Machine-learning estimates, not calculations

m-HfO2, Ca replacing a Hf atom beside B on the Hf site by ML-HSE06 -> association energy for B_Hf(+1) + Ca_Hf(0) → B_Hf–Ca_Hf(+1) 1.62 eV
zinc-blende GaP (F-43m), 1NN complex of Se at a site normally held by P with one S atom in place of a host P atom by ML-estimated HSE06 -> complex binding energy for total charge 0 -0.23 eV
wurtzite AlN (P63mc), first-neighbour pair formed by a single K atom replacing Al and Fe on the Al sublattice by ML-predicted HSE06 -> binding energy (Fermi level at the valence band's top) -0.01 eV
4H-SiC, single Ge atom replacing Si directly beside the As_C substitutional defect by surrogate HSE06 -> binding energy with pair and constituents neutral -0.09 eV
zinc-blende ZnTe, N on the Te sublattice adjacent to the Hf_Zn substitutional defect by ML-estimated HSE06 -> binding energy (positive if they attract) (Fermi level at the valence band's top) 1.02 eV
α-quartz SiO2, Fe interstitial paired with Hf on the Si sublattice at nearest-neighbour distance by surrogate HSE06 -> fixed-charge binding energy (q = +2) 0.35 eV
wurtzite BeO, Ga on O's site next to interstitial Ni by surrogate HSE06 -> neutral-state association energy 3.35 eV
beta-Ga2O3 (C2/m), C_O-O_i complex by ML-HSE06 -> complex binding energy, C_O(0) + O_i(0) → C_O–O_i(0) 2.03 eV
α-Al2O3, Sc_Al substitutional defect paired with an extra N atom between lattice sites at nearest-neighbour distance by ML-estimated HSE06 -> binding energy (positive if they attract) (Fermi level at mid-gap) 0.54 eV
zinc-blende InP (F-43m), aluminum substituting for indium next to gallium on the indium site by estimated HSE06 -> binding energy (positive if they attract) (between neutral defects) -0.04 eV
rutile SnO2, tantalum in place of one tin atom next to interstitial cobalt by ML-estimated HSE06 -> binding energy (positive if they attract) (Ta_Sn(+1) + Co_i(+2) → Ta_Sn–Co_i(+3)) -0.76 eV
monoclinic ZrO2 (P21/c), nearest-neighbour configuration of Mg at a site normally held by Zr and one Ca atom in place of a host Zr atom by surrogate HSE06 -> reaction energy gain for Ca_Zr(-2) + Mg_Zr(-2) → Ca_Zr–Mg_Zr(-4) -0.58 eV
zircon-type ZrSiO4, In_Si substitutional defect in the first coordination shell of B at a site normally held by Si by estimated HSE06 -> stabilization energy of the pair in B_Si(0) + In_Si(0) → B_Si–In_Si(0) 1.16 eV
wurtzite GaN (P63mc), O-on-N substitution directly beside the Y_Ga substitutional defect by surrogate HSE06 -> charge-conserving binding energy for O_N(+1) + Y_Ga(0) → O_N–Y_Ga(+1) 0.45 eV
β-Si3N4, beryllium atom at an interstitial site beside titanium in place of one silicon atom by ML-HSE06 -> E_B (neutral) 1.74 eV
Ge-I, nearest-neighbor pair of Sr at a Ge site and C at a Ge site by surrogate HSE06 -> binding energy (positive if they attract) (between neutral defects) 1.17 eV